Predictions of a model fitted to DFT for materials that may not exist.

Task: estimate the ML-r2SCAN meta-GGA result for SrAu3Mn8 (P3m1).
Answer: reflectance at 633 nm 53.1 %

Q: What does ML-r2SCAN meta-GGA give for Sc3FeCu4Ge5 (Pm)?
A: The reflectance at 633 nm is 53.2 %.

Q: What does ML-r2SCAN meta-GGA give for Ca2PdPt3 (R-3m)?
A: The reflectance at 633 nm is 63.5 %.

Q: What does ML-r2SCAN meta-GGA give for ScMg2Pt2 (Pmmn)?
A: The reflectance at 633 nm is 64.0 %.

Task: estimate the ML-r2SCAN meta-GGA result for Y5Ir2Ag2 (Cmce).
Answer: reflectance at 633 nm 55.3 %

Q: What does ML-r2SCAN meta-GGA give for La9Be4Al8Pd6 (C2/m)?
A: The reflectance at 633 nm is 57.6 %.

Task: estimate the ML-r2SCAN meta-GGA result for NbZr5Ag4 (P-4n2).
Answer: reflectance at 633 nm 59.4 %

Q: What does ML-r2SCAN meta-GGA give for Zr2Sc5GeTe2AsN3 (P-6m2)?
A: The reflectance at 633 nm is 43.8 %.

Task: estimate the ML-r2SCAN meta-GGA result for Sc3IrIn (Fmmm).
Answer: reflectance at 633 nm 52.9 %

Q: What does ML-r2SCAN meta-GGA give for Mg3Ti2Cu6SnP3 (P2/m)?
A: The reflectance at 633 nm is 48.7 %.

Q: What does ML-r2SCAN meta-GGA give for Ca2AlGa (P4/mmm)?
A: The reflectance at 633 nm is 63.7 %.

Task: estimate the ML-r2SCAN meta-GGA result for Pd5TlP (P4/mmm).
Answer: reflectance at 633 nm 61.1 %

Task: estimate the ML-r2SCAN meta-GGA result for YPt2Ge (Pmmn).
Answer: reflectance at 633 nm 55.0 %

Q: What does ML-r2SCAN meta-GGA give for La10Sn3C3 (P-62m)?
A: The reflectance at 633 nm is 46.6 %.

Q: What does ML-r2SCAN meta-GGA give for IrPtZnGa (P4mm)?
A: The reflectance at 633 nm is 54.3 %.

Q: What does ML-r2SCAN meta-GGA give for Sr7Bi2PdPt5 (P2)?
A: The reflectance at 633 nm is 46.0 %.

Q: What does ML-r2SCAN meta-GGA give for Zr3InC4 (Pm-3m)?
A: The reflectance at 633 nm is 46.1 %.

Q: What does ML-r2SCAN meta-GGA give for SrLiAgZn2 (Imm2)?
A: The reflectance at 633 nm is 80.2 %.

Task: estimate the ML-r2SCAN meta-GGA result for SrAu6Ga4 (P-6).
Answer: reflectance at 633 nm 71.5 %

Task: estimate the ML-r2SCAN meta-GGA result for Ti6GaC4 (Pmmn).
Answer: reflectance at 633 nm 48.0 %

Task: estimate the ML-r2SCAN meta-GGA result for YNi2Si (P6_222).
Answer: reflectance at 633 nm 56.0 %

Task: estimate the ML-r2SCAN meta-GGA result for La2AsSe (I4_1/amd).
Answer: reflectance at 633 nm 17.7 %

Q: What does ML-r2SCAN meta-GGA give for Cu2ZnAl2 (Pmmn)?
A: The reflectance at 633 nm is 54.9 %.

Q: What does ML-r2SCAN meta-GGA give for LaPd2Li9 (I4_1/amd)?
A: The reflectance at 633 nm is 73.6 %.

Task: estimate the ML-r2SCAN meta-GGA result for La3Rh3In2Ge (Amm2).
Answer: reflectance at 633 nm 51.0 %

Task: estimate the ML-r2SCAN meta-GGA result for ScW2Ti3N6 (C2/m).
Answer: reflectance at 633 nm 71.0 %

Task: estimate the ML-r2SCAN meta-GGA result for NbCuAs (Pnma).
Answer: reflectance at 633 nm 50.0 %

Q: What does ML-r2SCAN meta-GGA give for CaMg3Ag4 (P4/mmm)?
A: The reflectance at 633 nm is 84.0 %.

Task: estimate the ML-r2SCAN meta-GGA result for Yb7Co4InGe12 (P4/m).
Answer: reflectance at 633 nm 47.9 %

Task: estimate the ML-r2SCAN meta-GGA result for SrNiGe2 (Cmcm).
Answer: reflectance at 633 nm 46.0 %

Task: estimate the ML-r2SCAN meta-GGA result for CaMgAl4 (F-43m).
Answer: reflectance at 633 nm 70.8 %

Task: estimate the ML-r2SCAN meta-GGA result for Y3PtPd3Ge2 (P-62m).
Answer: reflectance at 633 nm 46.4 %